Surrogate-model predictions for real and hypothetical materials

crystal, method, remark, Schottky barrier to the conduction band [eV]
single-layer MoSSe (S side down) in contact with HfTe2, ML-r2SCAN+rVV10 with HSE06 band edges, this method failed a lab check, 0.50
single-layer Bi2Se3 in contact with RuAl(110), ML-r2SCAN+rVV10 with HSE06 band edges, this method failed a lab check, -0.51
single-layer SnSe in contact with Mo(111), ML-r2SCAN+rVV10 with HSE06 band edges, this method failed a lab check, 0.62
single-layer SnSe2 in contact with PdBi2, ML-r2SCAN+rVV10 with HSE06 band edges, this method failed a lab check, 0.08
single-layer PbI2 in contact with ZrSiTe, ML-r2SCAN+rVV10 with HSE06 band edges, this method failed a lab check, 0.71
single-layer MoSi2N4 in contact with Ga(010), ML-r2SCAN+rVV10 with HSE06 band edges, this method failed a lab check, 0.79
single-layer Bi2Te3 in contact with Zn(0001), ML-r2SCAN+rVV10 with HSE06 band edges, this method failed a lab check, -0.67
single-layer PdS2 in contact with TaN(100), ML-r2SCAN+rVV10 with HSE06 band edges, this method failed a lab check, 0.97
single-layer InSe in contact with Cu3Au(111), ML-r2SCAN+rVV10 with HSE06 band edges, this method failed a lab check, 0.28
monolayer PtSe2 on Cd(10-10), ML-r2SCAN+rVV10 with HSE06 band edges, this method failed a lab check, 0.68
single-layer MoSSe (S side down) in contact with Pb(111), ML-r2SCAN+rVV10 with HSE06 band edges, this method failed a lab check, 0.24
single-layer PdS2 in contact with ZrTe2, ML-r2SCAN+rVV10 with HSE06 band edges, this method failed a lab check, 0.99